Estimates, from a fitted model

Columns: ML-estimated bulk modulus K [GPa]; ML-estimated formation enthalpy [eV/atom]
Ho$_2$O$_7$Te$_2$: 88, -2.47
CGa$_3$Ge$_2$Pr$_2$Y$_3$: 81, -0.79
CaSi$_{0.98}$Al$_{0.02}$: 56, -0.53
FeBr0.9I0.1O: 31.5, -1.22
Ir$_2$Rh: 323, 0.00
Ba$_3$Gd$_2$O$_6$: 89, -3.29
Ba2NaMg2RuF13: 57, -3.45
Au$_{0.26}$Pd$_{0.74}$: 188, -0.06